Rough figures, taken from calculations and perturbed at random

When the nearest-neighbour pair of Hf at a site normally held by Si and one F atom in place of a host O atom in α-quartz SiO2 is calculated with approximate HSE06, the charge-conserving binding energy for F_O(-1) + Hf_Si(0) → F_O–Hf_Si(-1) is 1.45 eV.

We ran approximate HSE06 on a complex of aluminum substituting for gallium and an extra, interstitial oxygen atom in InGaZnO4 (space group P2/m) (an ordered alloy) and found that its +1/0 charge-state transition energy above the VBM is 0.9 eV.

When a complex of substitutional P on the Te sublattice and P replacing a Te atom in zinc-blende ZnTe is calculated with approximate HSE06, the 0/-2 level, VBM-referenced is 0.44 eV.

When the Cl_O-Mg_Cu pair in cuprite Cu2O is calculated with approximate HSE06 (remark: Cl_O–Mg_Cu can rearrange into a lower defect), the energy of the +2/+1 transition below the conduction band bottom is 1.69 eV.

We ran approximate HSE06 on a vacancy of Ga next to interstitial H in zinc-blende GaSb (space group F-43m) and found that its transition level above valence band (-1/-2) is 0.49 eV.

We ran approximate HSE06 on one O atom in place of a host N atom adjacent to the V_B defect in BN (space group F-43m) and found that its binding energy, neutral complex from neutral partners is 6.03 eV.

We ran approximate HSE06 on a complex of the Cl-on-O substitution and the Al-on-Zn substitution at nearest-neighbour separation in wurtzite ZnO and found that its binding energy with pair and constituents neutral is -0.84 eV.

We ran approximate HSE06 on Co atom at an interstitial site [0] in SiC (4H, unpaired electrons: 1) and found that its migration enthalpy (within the (0 0 1) plane) is 1.84 eV.

We ran approximate HSE06 on substitutional S on the Si sublattice next to Se replacing a Si atom in c-Si and found that its depth of the +2/+1 level below the CBM is 0.26 eV.

We ran approximate HSE06 on C on O's site next to Ti on In's site in bixbyite In2O3 (remark: the host may rearrange around C_O–Ti_In(+5); C_O–Ti_In(+5) may not be converged; C_O(+6) may not be converged) and found that its complex binding energy with E_F at mid-gap is -0.42 eV.

We ran approximate HSE06 on a complex of substitutional F on the O sublattice and a Hf atom occupying an Al site in α-Al2O3 and found that its binding energy of the +2 complex is -0.63 eV.

When Ru interstitial, q = 0 in zinc-blende GaAs (unpaired electrons: 2) is calculated with approximate r2SCAN (remark: The search reached its limit of time before it had tried every likely hop, so a lower path is likelier than usual), the activation energy for migration (in all three dimensions) is 0.81 eV.

We ran approximate HSE06 on a single P atom replacing N and one As atom in place of a host N atom on neighbouring sites in wurtzite GaN and found that its binding energy (positive if they attract) (between neutral defects) is 0.04 eV.

When substitutional In on the Zn sublattice next to a V_Zn vacancy in zinc-blende ZnSe (space group F-43m) is calculated with approximate HSE06 (remark: the host may rearrange around In_Zn–v_Zn(+1)), the ε(+1/0) above the valence band maximum is -0.37 eV.

When the Ga_Ge-Sb_Ge complex in rutile GeO2 is calculated with approximate HSE06, the binding energy for E_F pinned at the conduction band's bottom is 0.36 eV.

We ran approximate HSE06 on Sn on Hf's site next to Ta on Hf's site in monoclinic HfO2 and found that its complex binding energy for total charge -1 is 0.56 eV.